Estimates, from a fitted model

# ML-estimated band gap [electronvolts]; ML-estimated melting temperature T_m [kelvin]; ML-estimated Young's modulus [gigapascals]; ML-estimated highest phonon frequency ω_max [cm⁻¹]; ML-estimated thermal conductivity [W/mK]
MgAsAgS$_4$ (Pna2$_1$): 2.2 854 45 424 0.9
Fe$_2$CdTeO$_6$: 2.3 1254 100 755 2.6
Mn$_{0.71}$Cd$_{0.29}$I$_2$: 3.6 806 23 180 0.8
Ca2NCl: 3.0 1780 110 435 4.8
Li$_2$Ca$_2$Mg$_{1.4}$Zn$_{0.6}$Si$_2$N$_6$: 4.1 1659 190 936 3.2
Pd$_2$GeS$_3$ (Cc): 1.1 1040 80 418 3.7
Na$_3$CsSe$_2$ (P$\bar{3}$m1): 2.7 1126 29 182 1.3
GdRhO$_3$: 1.7 2019 200 639 4.8
Cs2EuI6Li: 2.0 806 15 181 0.55
Nd$_2$K$_2$Na$_3$Sm$_3$S$_{10}$: 3.4 1721 67 270 2.0
Cu$_3$AgS$_2$ (R$\bar{3}$c): 1.4 1089 56 322 0.52
H8PdN2Cl6: 2.5 415 19 2529 1.6
Sn$_2$Sb$_2$Te$_2$Se$_3$: 0.60 870 45 187 0.54
SrYAgSe$_{2.16}$S$_{0.84}$: 2.3 1532 74 242 1.1
Sr2.94Ba0.06V2O8 (R3c): 3.7 1828 90 909 2.0
Mn$_3$CuO$_7$: 1.1 1486 150 730 4.9
Cs2CdSi3Se8: 2.8 974 25 505 0.57
Zn$_{0.6}$Hg$_{0.4}$S: 1.9 1334 68 353 1.3
La$_2$TiS$_5$: 1.3 1766 90 396 1.2
Mg1.25Sr0.75C3: 2.2 1535 90 1698 7.4
Cd$_4$Sb$_2$Br$_3$: 1.9 770 30 186 0.74
Tl$_{0.2}$Cs$_{1.8}$PdCl$_6$: 1.9 685 15 344 0.75
Cr$_{0.615}$Ge$_{0.3675}$S$_2$Ti$_{0.0075}$Tl$_{0.65}$: 1.5 1090 46 437 0.8
In0.02B0.045Ga0.705Al0.23N: 3.8 2059 280 807 14